Machine-learning estimates, not calculations

At the estimated r2SCAN+rVV10 level, Nb(110) [Im-3m] on a Ta2O5(111) [C2/c] substrate (remark: this method failed a lab check: work of separation) shows a work of separation of 2.4 J/m².
At the estimated r2SCAN+rVV10 level, the Y-terminated YB2(11−21)/Ag(111) interface (remark: this method has passed no lab check, and failed one on pairs that react) shows a work of separation of 1.6 J/m².
At the estimated r2SCAN+rVV10 level, BaMg2Sb2(10-11) [P-3m1] on a NaH(100) [Fm-3m] substrate shows a work of separation of 0.4 J/m².
According to estimated r2SCAN+rVV10, R-3m RbErO2(0001) on F-43m ZnTe(110) has a work of separation of 0.2 J/m².
According to estimated r2SCAN+rVV10, I-4 Ni3P(110) on Pa-3 PtAs2(110) (remark: this method failed a lab check: work of separation) has a work of separation of 2.2 J/m².
According to estimated r2SCAN+rVV10, Sr3P2O8(01-12) [R-3m] on a ZnPtF6(01-12) [R-3] substrate has a work of separation of 0.8 J/m².
According to estimated r2SCAN+rVV10, RuO2(100) [P4_2/mnm] on a V5Si3(100) [I4/mcm] substrate has a work of separation of 5.2 J/m².
At the estimated r2SCAN+rVV10 level, the β-silicon nitride-structured Si3N4(0001)/CuPd(110) interface (remark: this method failed its lab check) shows a work of separation of 1.9 J/m².